Estimates for ideal, clean interfaces

Crystal; Theory; Remark; W_sep [J m⁻²]
trigonal MgCl2 (0001)/cubic MgS (100) interface; surrogate r²SCAN+rVV10; -; 0.2
tetragonal TaMoN (001)/tetragonal Cs2HgO2 (101) interface; surrogate r²SCAN+rVV10; this method failed a lab check: work of separation; 0.7
hexagonal Zn (0001)/trigonal AgScSe2 (10-12) interface; surrogate r²SCAN+rVV10; this method failed a lab check: work of separation; 0.7
Pnma GeS(100) on Fdd2 Sr3P4(010); surrogate r²SCAN+rVV10; -; 0.6
rhombohedral Y2C (0001)/orthorhombic RuAl2 (101) interface; surrogate r²SCAN+rVV10; this method failed a lab check: work of separation; 2.8
tetragonal NbP (001)/tetragonal La2BiO2 (101) interface; surrogate r²SCAN+rVV10; -; 2.3
tetragonal RuO2 (110)/hexagonal Sr (0001) interface; surrogate r²SCAN+rVV10; -; 3.4
tetragonal Co2B (101)/tetragonal Zr2Si (101) interface; surrogate r²SCAN+rVV10; -; 4